These calculated values have been blurred a little, so none is exact

| Crystal | Space group | System | Functional | Fixed-charge binding energy (q = +2) [eV] |
|---|---|---|---|---|
| monoclinic HfO2 | P21/c | nearest-neighbor pair of a H atom at an interstitial site and a H interstitial | approximate HSE06 | -0.14 |